{"compound": "GdRh4B4", "space_group": "P42/nmc", "method": "ML-r²SCAN", "ferromagnetic stabilization energy relative to the lowest competing magnetic order [meV per magnetic atom]": -2}
{"compound": "Ti3FeCo8", "space_group": "R3m", "method": "ML-r²SCAN", "ferromagnetic stabilization energy relative to the lowest competing magnetic order [meV per magnetic atom]": 47}
{"compound": "Ga4CuRu2", "space_group": "P4/mmm", "method": "ML-r²SCAN", "ferromagnetic stabilization energy relative to the lowest competing magnetic order [meV per magnetic atom]": 1}
{"compound": "InCo2Ba2N3", "space_group": "Cmcm", "method": "ML-r²SCAN", "ferromagnetic stabilization energy relative to the lowest competing magnetic order [meV per magnetic atom]": -128}